# Values estimated by a neural network for materials that may not exist (not simulated directly)

With ML-HSE06 hybrid DFT, we obtain for Sm3AlO6 in R-3 an electronic contribution to the dielectric constant of 3.7.

Calculations on monoclinic Rb₄NbP₃F₂₄ in Pm, no. 6 with ML-HSE06 hybrid DFT yield an electronic contribution to the dielectric constant of 1.9.

With ML-r2SCAN meta-GGA, we obtain for triclinic La₃SbO₇ in P-1, no. 2 an electronic contribution to the dielectric constant of 4.1.

With ML-r2SCAN meta-GGA, we obtain for monoclinic RbEuAsSe₃ in P2₁/c, no. 14 an electronic contribution to the dielectric constant from r2SCAN of 6.2.

Calculations on monoclinic ZnBeTe₂ in Cm, no. 8 with ML-HSE06 hybrid DFT yield an electronic contribution to the dielectric constant of 7.0.

With ML-r2SCAN meta-GGA, we obtain for monoclinic Mg₃Hf₂ZrN₆ in C2/m, no. 12 an electronic contribution to the dielectric constant of 7.3.

Calculations on trigonal Fe₃ScO₆ in P321, no. 150 with ML-r2SCAN meta-GGA yield an electronic contribution to the dielectric constant of 6.2.

With ML-r2SCAN meta-GGA, we obtain for monoclinic ordered Mg₀.₅Hg₀.₂₅Cd₀.₂₅O in P2₁/m, no. 11 an electronic contribution to the dielectric constant from r2SCAN of 4.6.